Surrogate-model predictions

- zinc-blende ZnS, single Sn atom replacing Zn immediately neighbouring substitutional Cl on the S site: ML-predicted HSE06 binding energy (attraction positive) for Cl_S(+1) + Sn_Zn(0) → Cl_S–Sn_Zn(+1) 0.57 eV
- monoclinic ZrO2, In_Zr-Li_i pair: ML-estimated HSE06 (remark: shallow levels aren't counted) transition level above valence band (+1/0) 0.38 eV